Approximate values from a learned model for materials that may not exist (not calculations).

crystal  space group  case  method  remark  (+/0) level relative to the valence band maximum [eV]
KNa13LaTcSi4O20  P1  O vacancy (V_O)  ML-DD-RSH-CAM  further charges may be stable  3.67
ZnP2  P43212  S-on-P substitution (S_P)  ML-HSE06  further charges may be stable  1.57
K2LiAsO4  Pbca  Cl-on-O substitution (Cl_O)  ML-r2SCAN with HSE06 band edges  further charges may be stable  3.38
ZnIn2O4  Fd-3m  Sn-on-In substitution (Sn_In)  ML-HSE06  further charges may be stable  2.92